Estimates, from a fitted model

Columns: ML-estimated zero-frequency dielectric constant; ML-estimated Debye temperature [K]; ML-estimated Youngs modulus [GPa]
ordered In0.25Ga1.75S3 is 9.8 292 60
SmAlS0.06O2.94 is 19.5 591 287
SrY2NiO5 is 19.4 420 184
CaLaAlO4 is 20.0 556 210
Cm Mg4TbB3O10 is 9.2 616 164
Ca2I2O is 8.6 179 32.0
Sr33Ge16O64 is 11.4 401 110
Cr2PdWO7 is 15.7 490 219
ZnBi2MoO7 is 28.8 277 84
La2MgSnSe6 is 20.7 236 67
Ca4ZrNb2SiO13 is 23.2 542 171
Ti0.25Zr0.25Hf0.25Sn0.05Si0.2O2 is 20.7 499 194
MgTiNb2O8 is 24.9 552 194
Ca2MgGe2O7 is 12.8 375 65
Tl2Mg3S4 is 22.1 228 48.3
HTi2As3O12 is 13.9 461 109
I-42d SrSiAs2 is 16.5 252 61
P63cm PrZnO3 is 22.0 408 157
AgLi3O2 is 11.5 443 95
CaCo0.92Al0.16Si1.7664Ge0.1536O6 is 8.5 603 159
As0.94H0.06Se0.15 is 16.7 207 39.0
Ba2CuBr2O2 is 8.9 219 62
SrSn(GeO3)3 is 8.7 416 113
La0.8Nd0.2ScO3 is 27.1 520 215